Task: estimate the ML-r²SCAN result for tetragonal Ni7Cu7TiSc (space group I4/mmm).
Answer: interband imaginary permittivity ε″ at 1.25 eV 39.1